NaDyS$_{2}$ [R$\bar{3}$m], Dy-on-Na antisite defect | ML-DFT-HSE06 (remark: further charges may be stable; 4f levels left out) | trap level E$_{t}$ − E$_{v}$ (+/0) 3.19 eV
amorphous SiO2/HfO2 with an oxide layer of V | ML-DFT-r2SCAN (remark: a learned potential made the glass; this method failed a lab check; the HfO2 is largely crystalline) | threshold voltage shift ΔV$_{th}$ -0.233 V
LaCo$_{5}$/Si(001) contact, with segregated W | ML-r²SCAN with HSE06 band edges (remark: this method failed a lab check) | Schottky barrier height for electrons 0.42 eV
SrHfSi2O7 [P4mm] | ML-DFT-r2SCAN | low-frequency dielectric constant 9.7
amorphous SiO$_{2}$-doped Ga$_{2}$O$_{3}$ (16.5 mol% SiO$_{2}$) | ML-r²SCAN+rVV10 (remark: a learned potential made the glass) | energy of formation from the elements -2.10 eV/atom
Ca4W3S7 [Fm-3m] | ML-DFT-r2SCAN | shear modulus μ 38.8 GPa
CsZn2AgSn2S7 [Cmcm], neutral Ag vacancy, at the Ag-rich extreme | ML-r²SCAN+rVV10 | defect formation energy 1.22 eV
aluminum tantalate (AlTaO$_{4}$) [I4$_{1}$md], substitutional Fe impurity at the Ta site, under the most favorable growth conditions for the defect | ML-r²SCAN with HSE06 band edges (remark: further charges may be stable) | ΔH$_{f}$ (E$_{F}$ = E$_{VBM}$ + E$_{g}$/2) 0.85 eV
OsBi [P63/mmc] | ML-DFT-r2SCAN | bulk elastic modulus 113 GPa
YAl$_{7}$N$_{8}$ [Cm], substitutional Ge impurity at the N site | an ML model of the study of a defect (r²SCAN, against HSE06's band edges) (remark: further charges may be stable) | ΔH$_{f}$ of the defect at E$_{F}$ = E$_{VBM}$ + E$_{g}$/2 in its most favorable growth limit 3.38 eV
AsCrSi$_{2}$ [P4/mmm] | ML-DFT-r2SCAN | shear modulus μ 77 GPa
Sr$_{2}$Li$_{2}$(Ge$_{2}$O$_{5}$)(GeO$_{3}$)$_{2}$ [P$\bar{1}$] | ML-DFT-r2SCAN (remark: without LO-TO splitting) | maximum zone-center phonon frequency (no LO-TO splitting) 887 cm-1
BaRhS$_{2}$ [Cmcm] | ML-r²SCAN+rVV10 | enthalpy of formation -1.38 eV/atom
Sc(TeO$_{3}$)(OH) [P2$_{1}$/m], (001) surface plane | ML-r²SCAN+rVV10 | VBM depth below vacuum 5.97 eV
indium arsenate (InAsO$_{4}$) [P$\bar{1}$], (01$\bar{1}$) surface plane | ML-DFT-r2SCAN | VBM depth below vacuum 7.84 eV
Hf$_{7}$ThC$_{4}$N$_{4}$ [P2/m], (101) surface plane | an ML model of the study of adsorption in HSE06+D4 (starting from r²SCAN's structures) | energy change on nitrogen adsorption using the HSE06 hybrid functional with Grimme's D4 dispersion -0.56 eV
CuGeSn$_{3}$As$_{3}$ [Pmn2$_{1}$] | ML-DFT-r2SCAN | bulk elastic modulus 58 GPa
gallium (Ga) [R$\bar{3}$m], dilute Cs dopant | ML-r²SCAN+rVV10 | ΔH$_{sol}$ (elemental solute reference) 3.04 eV
NH$_{4}$CaBr$_{3}$ [P2$_{1}$] | ML-r²SCAN+rVV10 | m$_{h}$ 2.78 m0
La$_{7}$Ti$_{2}$Zn$_{2}$Ag$_{3}$S$_{17}$ [C2/c], La-on-S antisite defect | ML-r²SCAN+rVV10 with HSE06 band edges (remark: further charges may be stable) | trap level E$_{t}$ − E$_{v}$ (+/0) 1.31 eV
YSe(100) deposited on perovskite CaSnO$_{3}$(100) | ML-r²SCAN+rVV10 with HSE06 band edges (remark: this method failed a lab check) | Schottky barrier height for electrons -0.11 eV
Ti16Al8Cl9O6 [Imm2] | ML-DFT-r2SCAN | shear modulus μ 28.1 GPa
Cmcm CaAg(010) on P-3m1 Hf2N2S(01-11), fit 3 | ML-r²SCAN+rVV10 (remark: this method failed a lab check) | work of separation 1.08 J m⁻²
Sn$_{5}$V$_{3}$O$_{12}$F [P6$_{3}$/m], F-on-O antisite defect, under the most favorable growth conditions for the defect | ML-r²SCAN with HSE06 band edges (remark: further charges may be stable) | ΔH$_{f}$ (E$_{F}$ = E$_{VBM}$ + E$_{g}$/2) 0.38 eV
YScIn$_{2}$Ga$_{4}$O$_{12}$ [C2/c] | ML-r²SCAN, averaged at 300 K, over all directions | average hole effective mass 3.4 m0
IrPt2O4 [P-1] | ML-DFT-HSE06 | estimated bandgap energy 0.00 eV
Al(100)/monolayer MoSSe (S side down) | ML-r²SCAN+rVV10 | energy per unit area to separate the interface into unrelaxed slabs 0.49 J m⁻²
Ti$_{3}$W$_{3}$Sn$_{2}$ [R32] | ML-DFT-r2SCAN | plasma energy 2.70 eV
BiAsO$_{4}$ homobilayer | ML-r²SCAN+rVV10 (remark: this method failed a lab check) | work of separation 0.437 J m⁻²
Sc$_{6}$SnTe$_{5}$ [C2/m] | ML-r²SCAN+rVV10 | enthalpy of formation -1.25 eV/atom
LaIr4Sn12 [Im-3] | ML-DFT-r2SCAN | plasma energy 2.49 eV
HgGeN2 [Pna21] | ML-DFT-r2SCAN (remark: without LO-TO splitting) | maximum zone-center phonon frequency (no LO-TO splitting) 813 cm-1